Machine-learning estimates, not calculations

θ-Al2O3, substitutional Mg on the Al site directly beside Mn on the Al sublattice / estimated HSE06 (remark: shallow levels aren't counted) / thermodynamic -1/-2 level above the valence band 3.89 eV
diamond cubic Si (Fd-3m), substitutional I on the Si site adjacent to I at a site normally held by Si / surrogate HSE06 (remark: shallow levels aren't counted) / E(+1/0) − E_VBM 0.85 eV
4H-SiC, B on C's site next to Mg on Si's site / surrogate HSE06 (remark: shallow levels aren't counted) / transition level above valence band (+1/0) 0.43 eV
monoclinic HfO2, Nb_Hf-Ti_Hf complex / ML-HSE06 (remark: shallow levels aren't counted) / ε(+2/+1) above the valence band maximum 0.13 eV
wurtzite GaN, Re on Ga's site next to a vacancy of Ga / ML-HSE06 (remark: shallow levels aren't counted) / transition level above valence band (0/-1) 1.94 eV